Within ML-r²SCAN, Na3MnSe2O5 in I4/m is found to have a static permittivity of 8.3.

The Cu interstitial in calcium zirconium trioxide in Pnma was studied in an ML model of the study of a defect (r²SCAN, against HSE06's band edges) (remark: further charges may be stable), where its defect's formation energy in mid-gap, under the growth that favours it equals 2.80 eV.

amorphous Si68Ta32 oxynitride with 11% N was studied in ML-r²SCAN (remark: a learned potential made the glass), where its estimated gap with tail states equals 2.97 eV.

Within ML-HSEsol, Na5RhTi2Se8 in C2/m (remark: without LO-TO splitting) is found to have a top optical phonon of 291 cm-1.

V3Cr3Ge2 in R3m was studied in ML-r²SCAN, where its energy of formation equals -0.20 eV/atom.

BAs(001) covered by OsO2 was studied in ML-r²SCAN with HSE06 band edges (remark: this method failed a lab check), where its electron barrier equals 1.36 eV.

Within ML-r²SCAN+rVV10 with HSE06 band edges, Immm Na2PtO2(010) on F-43m ZnTe(100), fit 2 is found to have a valence offset (film less substrate) of -0.53 eV.

Within ML-r²SCAN, Rb3Rh2I9 in P63/m is found to have a mean electron mass of 0.99 m_e.

Within ML-r²SCAN, the (010) surface of BiCu6Al6 in C2/m is found to have an adsorption energy of H by r2SCAN of -0.30 eV.

Within ML-HSE06, RbGa(NH2)4 in P4/n is found to have an electronic permittivity of 2.66.

A neutral Sc vacancy defect in ScSnS in Pnma (in the scandium-rich limit) was studied in ML-r²SCAN, where its defect formation energy equals 3.38 eV.

Cmcm TiSi2(010)/Fm-3m MgO(100) was studied in ML-r²SCAN+rVV10 (remark: this method failed a lab check), where its work of separation equals 0.89 J/m².

MgPd2Ga in Pnma was studied in ML-r²SCAN, where its bulk modulus equals 119 GPa.

Within an ML model of the study of adsorption in HSE06+D4 (starting from r²SCAN+rVV10's structures), the (12-31) surface plane of Cr3Se3S in P63/m is found to have an adsorption energy of CO by HSE06+D4 of -1.05 eV.

Within ML-HSE06 + SOC, Cd0.8125Mg0.1875S0.8125Te0.1875/CdS0.6875Se0.3125 on InP(001) (remark: this method failed a lab check) is found to have an electron barrier from the first layer into the second of -0.27 eV.

PbAl3F15 in P212121 was studied in ML-r²SCAN, where its estimated band gap equals 2.59 eV.